Estimates for ideal, clean interfaces

tetragonal V5Si3(100) deposited on cubic Ti3AlC(100) | surrogate r2SCAN+rVV10 | work of separation: 3.92 J/m²
Pm-3m LuMg(110) on Pm-3m NdHg(110) | surrogate r2SCAN+rVV10 | work of separation: 2.21 J/m²